Crystal	Symmetry	Case	Method	Remark	Result
crystalline Ni<sub>3</sub>Pt gate on a-HfO<sub>2</sub>	-	-	ML-r2SCAN	a learned potential made the glass; this method failed a lab check	effective work function 4.77 eV
InSc<sub>3</sub>N<sub>4</sub>	Pmn2<sub>1</sub>, No. 31	-	ML-r2SCAN	-	bulk modulus 149 GPa
SnGeO<sub>4</sub>	Cmmm, No. 65	H<sub>i</sub>	an ML model of the study of a defect (r2SCAN, against HSE06's band edges)	further charges may be stable	defect's formation energy in mid-gap, under the growth that favours it -0.34 eV
ThCo<sub>2</sub>Si<sub>2</sub> (001) surface	I4/mmm, No. 139	-	an ML model of the study of adsorption in HSE06+D4 (starting from r2SCAN+rVV10's structures)	-	adsorption energy of O by HSE06+D4 -2.14 eV
a-La<sub>0.7</sub>Hf<sub>0.3</sub>ON<sub>0.43</sub> on a Si substrate	-	-	ML-r2SCAN with hybrid band edges	a learned potential made the glass; this method failed a lab check	electron barrier 1.16 eV
a-Hf<sub>0.44</sub>Si<sub>0.43</sub>Al<sub>0.13</sub>O<sub>x</sub>N<sub>y</sub> (N/(N+O) = 0.5)	-	-	ML-r2SCAN	a learned potential made the glass	static dielectric constant 14.0
Cd2TeSe	R3m	-	ML-HSE06	-	estimated band gap 1.04 eV
La<sub>2</sub>MgAg<sub>2</sub>TeSe<sub>4</sub>	P2<sub>1</sub>, No. 4	V<sub>Se</sub>	ML-HSE06	further charges may be stable	transition level above valence band (0/-1) 1.48 eV
SrNdY6ZrN9	P1	-	ML-r2SCAN	-	formation energy -1.83 eV/atom
Sn<sub>2</sub>TeSe	P2<sub>1</sub>, No. 4	-	ML-r2SCAN+rVV10	-	shear modulus 15.7 GPa
a-In<sub>7</sub>S<sub>15</sub>Se<sub>78</sub>	-	-	ML-r2SCAN+rVV10	a learned potential made the glass	density 4.13 g/cm³
AlP<sub>0.1875</sub>As<sub>0.8125</sub>–In<sub>0.5</sub>Ga<sub>0.5</sub>As<sub>0.875</sub>P<sub>0.125</sub> heterointerface, (001) orientation, at the in-plane lattice constant of In<sub>0.25</sub>Ga<sub>0.75</sub>As	-	-	ML-HSE06 + SOC	this method failed a lab check	electron barrier from the first layer into the second -0.36 eV
monoclinic NbTe<sub>2</sub>(10-1) on tetragonal CuGaS<sub>2</sub>(110)	-	-	ML-r2SCAN+rVV10	this method failed a lab check	work of separation 0.27 J/m²
amorphous Ge28Te55Se17	-	-	ML-r2SCAN+rVV10	a learned potential made the glass	formation energy 0.00 eV/atom
Hf<sub>4</sub>TiC<sub>5</sub> (112) surface	I4/m, No. 87	-	an ML model of the study of adsorption in HSE06+D4 (starting from r2SCAN's structures)	-	adsorption energy of CO by HSE06+D4 -1.73 eV
Tc4HfSi3(110)	I4/mcm, tetragonal	-	ML-r2SCAN	-	surface energy 2.28 J/m2